- amorphous SiO2/HfO2 with an oxide layer of 75% Sm and 25% Rb: ML-r2SCAN meta-GGA (remark: a learned potential made the glass; this method failed a lab check; the HfO2 is largely crystalline) threshold shift -0.888 V
- amorphous SiO2/HfO2 with an oxide layer of 75% Ga and 25% Gd: ML-r2SCAN meta-GGA (remark: a learned potential made the glass; this method failed a lab check; the HfO2 is largely crystalline) threshold shift -0.056 V
- a-SiO$_2$/a-HfO$_2$ heterostructure with a ternary oxide interlayer of 50 cation% W and 50 cation% P: ML-r2SCAN meta-GGA (remark: a learned potential made the glass; this method failed a lab check; the HfO2 is largely crystalline) threshold shift -0.342 V
- a-SiO$_2$/a-HfO$_2$ heterostructure with a ternary oxide interlayer of 50 cation% Sn and 50 cation% Te: ML-r2SCAN meta-GGA (remark: a learned potential made the glass; this method failed a lab check; the HfO2 is largely crystalline) threshold shift -0.415 V
- a-SiO$_2$/a-HfO$_2$ heterostructure with a ternary oxide interlayer of 50 cation% Ba and 50 cation% P: ML-r2SCAN meta-GGA (remark: a learned potential made the glass; this method failed a lab check; the HfO2 is largely crystalline) threshold shift -0.846 V
- amorphous SiO2/HfO2 with an oxide layer of Ta, at 10.9×10¹⁴ cations/cm²: ML-r2SCAN meta-GGA (remark: a learned potential made the glass; this method failed a lab check; the HfO2 is largely crystalline) threshold shift -0.220 V
- amorphous SiO$_2$/HfO$_2$ interface modified by a layer of titanium oxide: ML-r2SCAN meta-GGA (remark: a learned potential made the glass; this method failed a lab check; the HfO2 is largely crystalline) threshold shift -0.090 V
- a-SiO$_2$/a-HfO$_2$ heterostructure with a ternary oxide interlayer of 75 cation% Rb and 25 cation% Sr: ML-r2SCAN meta-GGA (remark: a learned potential made the glass; this method failed a lab check; the HfO2 is largely crystalline) threshold shift -2.014 V